According to ML-HSE06, La6FeCl10 (P-1) has an estimated band-gap energy of 0.89 eV.